Output of a DFT surrogate for possibly hypothetical materials

Calculations on a ZrH/InGaP2(001) Schottky junction with ML-r2SCAN meta-GGA yield a specific interfacial energy of -0.96 J m-2.
With ML-r2SCAN meta-GGA, we obtain for a TiN/AlGaAs2(001) Schottky junction a specific interfacial energy of 1.65 J m-2.
With ML-r2SCAN meta-GGA, we obtain for a Gd3Si5/BP(110) Schottky junction a specific interfacial energy of 0.81 J m-2.
Calculations on a ScNiGa2/Si(001) Schottky junction with ML-r2SCAN meta-GGA yield a specific interfacial energy of 0.73 J m-2.